README: all listed values are machine-learned estimates of what the stated method would give and should not be cited as calculations or measurements. Some random noise has been added.

Going by ML-predicted DFT-HSE06, the binding energy E_b (neutral pair from neutral constituents, positive if bound) for the Li–Na complex (Li_{Ga}–Na_{i}) in zincblende GaP should be 2.6 eV.
For reference, the ML-predicted DFT-r2SCAN minimum segregation energy (interface minus semiconductor interior, at the most favourable site) for carbon substituting for Si placed at the TaCr2 (relaxed from COD 1527318)-on-Si(111) interface (remark: an idealized interface) is 0.25 eV.
Note on the Ni(111)/Y2O3(110) stack with 8.8e14 chlorine atoms per square centimetre between the layers (remark: this method failed a lab check: a work of adhesion's change between two substrates): interfacial work of separation with ML-predicted r²SCAN+rVV10 is 0.7 J/m².
At the ML-predicted DFT-r2SCAN level, the best-site segregation energy (interface minus semiconductor interior) for an interface between PdSn4 and Si(110) containing the beryllium-on-Si substitution (remark: an idealized interface) is -1.5 eV.
Within the ML-predicted DFT-HSE06 approximation, the E$_{bind}$ (isolated defects minus complex) for neutral defects for a complex of Nb at an interstitial site and a Te-for-O substitution in hexagonal lanthanum(III) oxide takes the value 0.4 eV.
For a system consisting of a cluster of three S and one C substituted next to a vacancy in diamond-cubic Ge (Fd-3m), the ML-predicted DFT-HSE06 vacancy-dopant cluster binding energy (amount by which the neutral cluster lies below all its isolated neutral parts) is 6.8 eV.
Method: ML-predicted r²SCAN+rVV10; property: work of separation after relaxation; structure: a layer of Al(001) on a substrate of HfC(110) with 4.4e14 atoms/cm² of hydrogen sandwiched between them (remark: this method has passed no lab check, and failed one on pairs that react); value: 2.6 J/m².
We report the ML-predicted DFT-HSE06 association energy (positive = bound) for neutral defects for substitutional Re on the Si site adjacent to interstitial Mn (Re_{Si}–Mnᵢ) in sinoite (Si₂N₂O) as about 5.8 eV.
Within the ML-predicted DFT-r2SCAN approximation, the bulk-to-interface transfer energy (dopant energy at the best interface site minus that in the semiconductor) for the Ir2Si/Ge(110) interface with substitutional magnesium (remark: an idealized interface) takes the value about -2.0 eV.
This section concerns a barium-for-tin substitution adjacent to a hydrogen-for-oxygen substitution in rutile tin dioxide (P42/mnm), whose Eb (positive if bound) for neutral defects in ML-predicted DFT-HSE06 is 2.09 eV.
Method: ML-predicted DFT-r2SCAN; property: bulk-to-interface segregation energy; structure: one palladium atom in an interstitial position at the plane of contact between Ti and Ge(110) (remark: an idealized interface); value: -1.6 eV.
Within the ML-predicted DFT-HSE06 approximation, the complex binding energy (energy released on pairing) for neutral defects for a pair made of hafnium on the tungsten site and interstitial silver in 2H-WSe₂ (P6₃/mmc) takes the value 2.24 eV.
For the pair binding energy for neutral defects (energy cost of separating the pair) of interstitial Ta next to interstitial Zn in diamond-cubic Ge (Fd-3m), ML-predicted DFT-HSE06 yields 1.05 eV.
For a system consisting of substitutional nitrogen at the interface of Si(110) with an overlayer of RhSi (remark: an idealized interface), the ML-predicted DFT-r2SCAN segregation energy is -2.29 eV.
The value we adopt for the ML-predicted DFT-HSE06 total association energy (energy released when the vacancy and all dopants come together, all species neutral) of a vacancy with two B and one S on neighbouring lattice sites in diamond-cubic Ge (Fd-3m) is 2.4 eV.
ML-predicted DFT-HSE06 predicts the complex binding energy (positive if bound) for neutral pair from neutral constituents for the Cu-Sc pair (Cu_Zn–Sc_i) in zinc-blende ZnS (F-43m) to be 4.59 eV.
At the ML-predicted DFT-r2SCAN level, the impurity-modified work of separation for the interface between Mg(0001) and B-terminated VB2(0001) containing 2.0e14 hydrogen atoms per square centimetre (remark: not checked against measurements) is 2.71 J/m².
Evaluating the E<sub>bind</sub> (neutral defects, positive = bound) for the Br<sub>C</sub>-B<sub>Si</sub> associate in 4H-SiC (P6<sub>3</sub>mc) with ML-predicted DFT-HSE06 gives about 4.7 eV.
